Machine-learning estimates, not calculations

Q: What does surrogate r²SCAN+rVV10 give for the YIr2 (111)/Pd (100) interface?
A: The work of separation is 4.29 J/m^2.

Task: estimate the surrogate r²SCAN+rVV10 result for the ThTe (100)/V2GaC (0001) interface.
Answer: work of separation 3.66 J/m^2

Q: What does surrogate r²SCAN+rVV10 give for the WN (10-10)/Nb3B4 (001) interface?
A: The work of separation is 3.73 J/m^2.

Q: What does surrogate r²SCAN+rVV10 give for Fm-3m ErAs(100) on Fm-3m GeTe(100) (remark: this method failed a lab check: work of separation)?
A: The work of separation is 1.04 J/m^2.